Estimated by a model fitted to DFT

crystalline InGaZnO4, with Ga and Zn ordered in rows, Re_Zn-V_O pair | ML-HSE06 | binding energy (positive if they attract) (between neutral defects): 0.4 eV
monoclinic ZrO2, interstitial Cl next to interstitial H | surrogate HSE06 | binding energy associated with Cl_i(-1) + H_i(-1) → Cl_i–H_i(-2): 0.11 eV
cubic Y2O3, S on the O site paired with an O atom at an interstitial site | estimated HSE06 | binding energy (positive if they attract) (between neutral defects): 2.36 eV
diamond cubic Si, first-neighbour pair formed by a single Be atom replacing Si and Pd at a site normally held by Si | ML-estimated HSE06 | defect-pair binding energy for Be_Si(-2) + Pd_Si(+2) → Be_Si–Pd_Si(0): 1.95 eV
2H-WS2 in P63/mmc, 1NN complex of a single Re atom replacing W with the Zn_W substitutional defect | ML-HSE06 | pair binding energy at total charge -3: 0.77 eV
monoclinic HfO2, Re_Hf substitutional defect paired with Si on the O sublattice at nearest-neighbour distance | ML-HSE06 | binding energy with pair and constituents neutral: 2.46 eV
wurtzite AlN, Ni_i interstitial beside Mn substituting for Al | ML-HSE06 | charge-neutral pair binding energy: 1.63 eV
tetragonal SrTiO3, Fe on Ti's site next to Mg on Ti's site | ML-estimated HSE06 | complex binding energy, Fe_Ti(+1) + Mg_Ti(0) + h⁺ → Fe_Ti–Mg_Ti(+2): 0.38 eV
α-quartz SiO2, complex of I at a site normally held by O and a single Li atom replacing Si at nearest-neighbour separation | surrogate HSE06 | energy lowering upon pairing, I_O(+1) + Li_Si(-2) → I_O–Li_Si(-1): 4.56 eV
molybdenite (MoS2) in P63/mmc, Mn on the Mo site beside a F_S substitution | ML-estimated HSE06 | binding energy of the complex formed via F_S(+1) + Mn_Mo(0) → F_S–Mn_Mo(+1): 0.26 eV
sinoite (Si2N2O), single Fe atom replacing Si and the N-on-O substitution side by side | surrogate HSE06 | pair binding energy (Fe_Si(0) + N_O(+1) → Fe_Si–N_O(+1)): 1.42 eV
zinc-blende InP, nearest-neighbour pair of Te on the P sublattice and Ca at a site normally held by In | estimated HSE06 | pair binding energy (Ca_In(-1) + Te_P(+1) → Ca_In–Te_P(0)): 0.44 eV
4H-SiC, Ga atom occupying a C site paired with substitutional P on the C sublattice | ML-predicted HSE06 | binding energy (positive if they attract) (between neutral defects): 2.32 eV
germanium, interstitial Cr next to interstitial N | surrogate HSE06 | binding energy (positive if they attract) (Fermi level at the conduction band's bottom): 1.52 eV
cubic BN, Cl on N's site next to interstitial Cr | estimated HSE06 | energy released by the reaction Cl_N(+2) + Cr_i(0) → Cl_N–Cr_i(+2): 0.65 eV
hafnon, HfSiO4, Sr on the Hf sublattice adjacent to In occupying one Si site | ML-predicted HSE06 | binding energy (positive if they attract) (In_Si(+1) + Sr_Hf(+1) → In_Si–Sr_Hf(+2)): 0.31 eV